Estimates from a network trained on simulations for real and hypothetical materials.

## AgBa2Ga3Pt4 [P-4m2]
ML-DFT-r2SCAN results
states at the Fermi level: 0.431 per eV per atom

## OS2Sr6Te3 [C2/m], 300 K
ML-r2SCAN+rVV10 results
lattice thermal conductivity in 100 nm grains: 1.84 W/(m K)

## Mg7Nb2Pt20Y3 [P4/mmm]
ML-DFT-r2SCAN results
resistivity times mean free path: 23.2 ×10⁻¹⁶ Ω m²

## Fm-3m Pt(100) on a Cmcm CaAg(010) substrate, coincidence cell 2
ML-r2SCAN+rVV10 results
shortest distance across: 2.65 Å